Surrogate-model predictions

compound, space group, case, theory, result
4H-SiC, P63mc, substitutional Sb on the Si site paired with Pd on the C sublattice at nearest-neighbour distance, estimated HSE06, binding energy (positive if they attract) (Pd_C(0) + Sb_Si(+1) → Pd_C–Sb_Si(+1)) 0.29 eV
wurtzite AlN, P63mc, substitutional Hf on the Al sublattice next to W at an Al site, estimated HSE06, binding energy for all-neutral constituents 1.3 eV
α-quartz SiO2, -, "nearest-neighbor pair of an extra, interstitial K atom and Ag replacing a Si atom", estimated HSE06, fixed-charge binding energy (q = -1) 2.94 eV
cubic BAs, F-43m, complex of substitutional Hf on the B sublattice and P at an As site, ML-estimated HSE06, binding energy of the neutral pair 0.26 eV
rutile SnO2, P42/mnm, F-on-O substitution with C on the Sn sublattice as its nearest neighbour, surrogate HSE06, charge-conserving binding energy for C_Sn(+1) + F_O(+1) → C_Sn–F_O(+2) 0.7 eV
baddeleyite-type HfO2, -, interstitial Co next to interstitial O, surrogate HSE06, "energy lowering upon pairing, Co_i(+2) + O_i(0) → Co_i–O_i(+2) 0.24 eV"
zinc-blende GaP, -, substitutional Hf on the Ga site in the first coordination shell of an interstitial Li atom, ML-estimated HSE06, "binding energy, neutral complex from neutral partners -0.05 eV"
"Hf0.5Zr0.5O2 in hafnia's polar orthorhombic form, with Hf and Zr in alternate (001) planes", -, complex of the C_O substitutional defect and a single Sr atom replacing Hf at nearest-neighbour separation, surrogate HSE06, binding energy (positive if they attract) (C_O(-2) + Sr_Hf(-2) → C_O–Sr_Hf(-4)) -1.28 eV
zinc-blende GaAs, -, interstitial H and Br on the As sublattice on neighbouring sites, ML-predicted HSE06, binding energy in the neutral charge state 1.68 eV
diamond (C), -, complex of substitutional B on the C sublattice and interstitial Ni, ML-estimated HSE06, defect-pair binding energy for B_C(-1) + Ni_i(+1) + h⁺ → B_C–Ni_i(+1) 1.82 eV
hexagonal La2O3, -, 1NN complex of a single Cu atom replacing La with interstitial K, ML-HSE06, binding energy with the Fermi level at the conduction band's bottom 1.15 eV
β-Si3N4, -, "complex of substitutional O on the N sublattice and an extra, interstitial Cr atom", ML-HSE06, binding energy (positive if they attract) (O_N(-1) + Cr_i(0) → O_N–Cr_i(-1)) 1.69 eV
silicon, -, first-neighbour pair formed by interstitial K and the Al-on-Si substitution, estimated HSE06, pair binding energy (Al_Si(-1) + K_i(+1) → Al_Si–K_i(0)) 0.58 eV
α-Ge, -, nearest-neighbor pair of interstitial K and Bi on the Ge site, ML-estimated HSE06, binding energy evaluated at mid-gap -0.24 eV
h-BN, P63/mmc, Nb on the B sublattice with substitutional B on the N site as its nearest neighbour, surrogate HSE06, charge-conserving binding energy for B_N(0) + Nb_B(+2) → B_N–Nb_B(+2) 1.81 eV
cubic Sc2O3, Ia-3, complex of the Zr-on-Sc substitution and Te substituting for O at nearest-neighbour separation, ML-predicted HSE06, binding energy of the -3 complex 0.69 eV
wurtzite ZnO, -, O vacancy beside a Ta atom occupying a Zn site, ML-predicted HSE06, reaction energy gain for Ta_Zn(+1) + v_O(0) → Ta_Zn–v_O(+1) 0.17 eV
anatase (TiO2), -, Li on Ti's site next to Nb on Ti's site, ML-predicted HSE06, charge-conserving binding energy for Li_Ti(0) + Nb_Ti(+1) → Li_Ti–Nb_Ti(+1) 0.16 eV
cubic Y2O3, Ia-3, F on the O sublattice and an interstitial Ni atom on neighbouring sites, estimated HSE06, energy released by the reaction F_O(+1) + Ni_i(0) → F_O–Ni_i(+1) 0.2 eV
zircon-type HfSiO4, -, nearest-neighbour pair of a single Ti atom replacing Hf and the Sr_Hf substitutional defect, estimated HSE06, binding energy (positive if they attract) (Fermi level at mid-gap) 0.37 eV
rutile GeO2, -, Sr_Ge-V_O complex, estimated HSE06, energy released by the reaction Sr_Ge(-2) + v_O(+2) → Sr_Ge–v_O(0) 2.92 eV
α-Al2O3, -, Hf at an Al site next to a Ni atom at an interstitial site, ML-HSE06, fixed-charge binding energy for Hf_Al(-1) + Ni_i(-1) → Hf_Al–Ni_i(-2) 1.47 eV
bixbyite In2O3, -, S on O's site next to Zr on In's site, ML-estimated HSE06, "energy lowering upon pairing, S_O(+4) + Zr_In(+1) → S_O–Zr_In(+5) -1.31 eV"
"crystalline InGaZnO4, with Ga and Zn ordered in rows", -, complex of a N_O substitution and S at an O site, surrogate HSE06, charge-conserving binding energy for N_O(-1) + S_O(0) → N_O–S_O(-1) 0.06 eV
zinc-blende SiGe, -, "Ga_Si-O_Si complex, an ordered alloy", estimated HSE06, stabilization energy of the pair in Ga_Si(-1) + O_Si(0) → Ga_Si–O_Si(-1) 0.25 eV
wurtzite GaN, -, single Be interstitial and P occupying one Ga site on neighbouring sites, surrogate HSE06, binding energy (positive if they attract) (Fermi level at mid-gap) -1.69 eV
rock-salt MgO, -, interstitial C immediately neighbouring substitutional Ba on the Mg site, ML-predicted HSE06, "binding energy, neutral complex from neutral partners 0.45 eV"
wurtzite BeO, P63mc, Ag on Be's site next to interstitial H, ML-HSE06, binding energy (positive if they attract) (Ag_Be(-1) + H_i(-1) → Ag_Be–H_i(-2)) -0.01 eV
zinc-blende InP, -, Sc in place of one In atom next to a F interstitial, surrogate HSE06, binding energy (positive if they attract) (Fermi level at the conduction band's bottom) 0.32 eV
zinc-blende CdTe, -, Br_Te-P_Te pair, surrogate HSE06, binding energy (Fermi level at mid-gap) 0.38 eV